Machine-learning estimates, not calculations

- CdI2-type PdTe2(0001) on top of cubic YH2(111): ML-r2SCAN+rVV10 work of separation per unit area 1.58 J/m^2
- P4/nmm InBi(102) on I-4 Ti3Ge(101): ML-r2SCAN+rVV10 work of separation per unit area 2.12 J/m^2
- orthorhombic MoP2(010) on top of rhombohedral Al2O3(01-12): ML-r2SCAN+rVV10 (remark: this method failed a lab check: work of separation) work of separation per unit area 0.67 J/m^2
- tetragonal NbP(001) on top of MoSi2-type OsAl2(110): ML-r2SCAN+rVV10 (remark: this method failed a lab check: work of separation) work of separation per unit area 4.33 J/m^2
- L12-ordered CuAu3(100) on top of hexagonal Cd(10-11): ML-r2SCAN+rVV10 work of separation per unit area 2.42 J/m^2
- cubic V3Sn(100) on top of trigonal La2O2S(0001): ML-r2SCAN+rVV10 (remark: this method failed a lab check: work of separation) work of separation per unit area 1.56 J/m^2
- trigonal HfS2(0001) on top of orthorhombic Rb2PtS2(011): ML-r2SCAN+rVV10 work of separation per unit area 0.45 J/m^2
- α-GaF3(0001) on top of tetragonal KAgO(101): ML-r2SCAN+rVV10 work of separation per unit area 1.05 J/m^2
- A15 Nb3Au(110) on top of orthorhombic inverse perovskite Sr3SiO(100): ML-r2SCAN+rVV10 (remark: this method failed a lab check: work of separation) work of separation per unit area 2.29 J/m^2
- tetragonal Mo2B(101) on top of rhombohedral CuRhO2(10-14): ML-r2SCAN+rVV10 (remark: this method failed a lab check: work of separation) work of separation per unit area 3.57 J/m^2
- tetragonal Hf3Ge2(110) on top of TiO2(101) (I4_1/amd): ML-r2SCAN+rVV10 (remark: this method failed a lab check: work of separation) work of separation per unit area 2.46 J/m^2
- Fm-3m PbTe(110) on P-3m1 Tm2O2S(0001): ML-r2SCAN+rVV10 work of separation per unit area 0.49 J/m^2
- monoclinic Nb2Se(001) on top of hexagonal Hf(0001): ML-r2SCAN+rVV10 work of separation per unit area 2.62 J/m^2
- tetragonal Zr2Ni(110) on top of cubic PbSe(111): ML-r2SCAN+rVV10 (remark: this method failed a lab check: work of separation) work of separation per unit area 2.64 J/m^2
- face-centered cubic Pd(111) on top of B2 SmRh(110): ML-r2SCAN+rVV10 work of separation per unit area 3.65 J/m^2
- P6/mmm ScB2(11-20) on I-4 Cu2ZnSnS4(100): ML-r2SCAN+rVV10 (remark: this method failed a lab check: work of separation) work of separation per unit area 2.22 J/m^2
- Pm-3n V3Sb(100) on Fd-3m LuIr2(100): ML-r2SCAN+rVV10 work of separation per unit area 4.27 J/m^2
- cubic CuI(100) on top of layered hexagonal MgMoN2(10-12): ML-r2SCAN+rVV10 work of separation per unit area 0.8 J/m^2
- tetragonal Hf2Ge(101) on top of orthorhombic Ru5Si3(010): ML-r2SCAN+rVV10 work of separation per unit area 4.17 J/m^2
- tetragonal Nb4O5(201) on top of tetragonal MgF2(110): ML-r2SCAN+rVV10 (remark: this method failed a lab check: work of separation) work of separation per unit area 0.93 J/m^2
- cubic SnTe(100) on top of rhombohedral NaRhO2(10-14): ML-r2SCAN+rVV10 work of separation per unit area 1.04 J/m^2
- Pmn21 Cu2ZnSiS4(110) on C2/m As2Te3(100): ML-r2SCAN+rVV10 work of separation per unit area 0.29 J/m^2
- hexagonal NbSi2(10-11) on top of face-centered cubic Rh(111): ML-r2SCAN+rVV10 work of separation per unit area 4.74 J/m^2
- P-31m Ta2N(0001) on Pm-3m YZn(110): ML-r2SCAN+rVV10 work of separation per unit area 3.59 J/m^2